Surrogate-model predictions

hexagonal PbI2(0001) [4H polytype] with an antifluorite Rh2P(100) overlayer by ML-r²SCAN+rVV10 (remark: this method failed a lab check: work of separation) => W_sep 1.26 J m-2
trigonal Ti2O(01-11) with a hexagonal LaZn5(10-10) overlayer by ML-r²SCAN+rVV10 => W_sep 2.53 J m-2
cubic ZnSe(110) with a tetragonal TaO2(101) overlayer by ML-r²SCAN+rVV10 (remark: this method failed a lab check: work of separation) => W_sep 0.69 J m-2
orthorhombic CaSO4(010) with a tetragonal Ba2HfS4(001) overlayer by ML-r²SCAN+rVV10 => W_sep 0.63 J m-2